Machine-learning estimates for known or invented materials (not simulated directly).

ML-r²SCAN+rVV10 run on calcite-structured CaCO3(10−14)–NiAl(110) interface (remark: this method failed a lab check) finished: work of separation (WoS) = 0.60 J/m²
ML-r²SCAN+rVV10 with HSE06 band edges run on P6_3/mmc Ru(10-10)/P4/mmm Ca3BN3(110) interface (remark: this method failed a lab check) finished: n-type SBH = 0.29 eV
ML-r²SCAN+rVV10 run on SrNdAgSe3 (Pnma, #62) (remark: 4f levels left out) finished: predicted Eg = 1.64 eV
ML-r²SCAN+rVV10 run on non-crystalline Mg–Ga–Hf–Ti–O (17.4 at.% Mg, 13.7 at.% Ga, 7 at.% Hf, 3.3 at.% Ti and 58.6 at.% O) (remark: a learned potential made the glass) finished: mass density ρm = 5.29 g/cm³
ML-r²SCAN run on Fr3K3Tc2Ni6O16 (P-1, #2) finished: formation energy from the elements = -1.46 eV per atom
ML-r²SCAN, from the Fermi surface run on Mo26Sn (Im-3m, #229) finished: average plasma frequency = 5.57 eV
ML-r²SCAN run on RbSc2Ge5C9 (P3m1) finished: predicted Eg = 0.00 eV
ML-r²SCAN+rVV10 with HSE06 band edges run on F-43m CuBr(110)/Pmn2_1 AgCu2PS4(010) finished: valence-band edge of CuBr above that of AgCu2PS4 = 0.44 eV
ML-r²SCAN+rVV10 run on C17H12N2O4 (P-1, #2) finished: electron effective mass m* = 7.6 m0
ML-r²SCAN+rVV10 run on Ir5ZnGa4 (P4/mmm), (101) surface finished: specific surface energy = 2.03 J/m²
ML-r²SCAN run on Y6Mg7Ga4BiAu5 (I-4m2, #119) finished: predicted Eg = 0.00 eV
ML-r²SCAN run on (0001) Hf3SiC2 surface (P6_3/mmc, #194) finished: electron work function = 4.89 eV
ML-HSE run on Mg12TaSiO24 (R-3, #148) finished: predicted Eg = 0.05 eV
ML-r²SCAN with hybrid band edges run on a-Al0.7Si0.3ON0.43/Si interface (remark: a learned potential made the glass; this method failed a lab check) finished: conduction band offset (CBO, Al0.7Si0.3O1N0.43 relative to Si) = 1.52 eV
ML-r²SCAN run on (101) MgZr2Ni surface (I4mm, #107) finished: specific surface energy = 1.57 J/m²
ML-r²SCAN run on CaAl2GeSb4 (I-42m), temperature: 300 finished: directionally averaged lattice thermal conductivity κl at 300 K for a monoisotopic composition (Peierls–Boltzmann equation, r2SCAN) = 2.04 W/(m·K)
ML-r²SCAN run on amorphous SiO2/HfO2 stack with an oxide layer whose cations are 50% titanium and 50% thorium (remark: a learned potential made the glass; this method failed a lab check; the HfO2 is largely crystalline) finished: ΔVt = -0.217 V
ML-r²SCAN run on (111) SrPd4Si2 surface (P4_2/mnm, #136) finished: electron work function = 3.34 eV
ML-r²SCAN run on Sr3Ni8TePd7Pt9 (P-62m, #189) finished: shear modulus G = 55 GPa
ML-r²SCAN+rVV10 with HSE06 band edges run on R-3m HgIn(01-12) on Fmmm Rb2P3(111) (remark: this method failed a lab check) finished: n-type SBH = 0.89 eV
ML-r²SCAN+rVV10 run on (010) Fe7Ge3S13 surface (Cc, #9), from the bulk band edges finished: ionization potential = 5.46 eV
ML-r²SCAN+U run on PbFe2(PO4)2(OH)2 (C2/m), (31-2) surface, from the bulk band edges finished: ionization potential = 7.48 eV
ML-r²SCAN run on kesterite CCdTS, paired Sn-on-Cu and Cu-on-Sn antisites, charge: 0 finished: formation energy of a pair of neighbouring anti-site defects = 1.68 eV
ML-r²SCAN+rVV10 run on molybdenum disilicide-structured WSi2(110)–Ni(111) interface (remark: this method failed a lab check) finished: work of separation (WoS) = 4.63 J/m²
ML-r²SCAN run on PdBi2 on diamond(001) finished: interface energy per unit area = 4.63 J/m²
ML-r²SCAN run on amorphous Se0.51Ge0.33As0.16 (remark: a learned potential made the glass) finished: static k value = 12.9
ML-r²SCAN+rVV10 with HSE06 band edges run on Pm-3m TbMg(110) on P63/mmc SrCuAs(0001) (remark: this method failed a lab check; 4f levels left out) finished: n-type SBH = 0.75 eV
an ML model of the study of adsorption in HSE06 (starting from r²SCAN+rVV10's structures) run on (10-11) Cs2CoSe2 surface (R-3m, #166) finished: H adsorption energy (HSE06) = 0.55 eV
ML-r²SCAN+rVV10 run on (20-1) W3MoSe6S2 surface (P-1, #2), from the bulk band edges finished: ionization potential = 5.19 eV
ML-r²SCAN with HSE06 band edges run on CaAg on Ge(001) (remark: this method failed a lab check) finished: n-type SBH = 0.26 eV
ML-r²SCAN run on AlTaO4 (aluminium tantalate) (Cmmm, #65), (111) slab finished: specific surface energy = 1.25 J/m²
ML-r²SCAN+rVV10 run on Immm V3B4(110) on P-42_1m BaSe3(100) (remark: this method failed a lab check) finished: work of interfacial separation = 2.21 J/m²